formula  space group  theory  result
GaAl2VO6  R3  ML-r2SCAN+U  energy separation to the next valence band of the same spin 0.014 eV
CuPS  Pbcn  ML-r2SCAN  atomic volume 17.2 Å³ per atom
GaScTeO6  P42nm  ML-r2SCAN+U shifted to the HSE06 gap  Δn(589 nm) 0.094
Ag8Sb7TeS7Br  C2/c  ML-r2SCAN  density-of-states mass md* for holes 1.84 m_0
SrYGa2Hf  I4  ML-r2SCAN  vm 2.44 km s⁻¹
Mg3TaP3O  Pnma  ML-r2SCAN and r2SCAN+rVV10  birefringence 0.431
HfSe3 (hafnium triselenide)  P21/m  ML-r2SCAN+rVV10 and r2SCAN  effective mass of the hole polaron 0.57 m_0
Li2HfAg2F8  I41/a  ML-r2SCAN+U shifted to the HSE06 gap  birefringence Δn at long wavelengths 0.0054
Ca2La4Sb3N2  I4/mmm  ML-r2SCAN+rVV10  ε2 at 0.75 eV excluding the intraband (Drude) term 1.78
HfNiMoPd7  Fm-3m  ML-r2SCAN  cohesion energy 4.83 eV atom⁻¹
P-4m2 AlInAs2(100) [zincblende (110)] on P-3m1 CaZn2As2(0001)  -  ML-r2SCAN+rVV10 with HSE06 band edges  CBO (AlInAs2 relative to CaZn2As2) -0.23 eV
KSmTeO4  P21  ML-r2SCAN+rVV10  elastic constant C12 31 GPa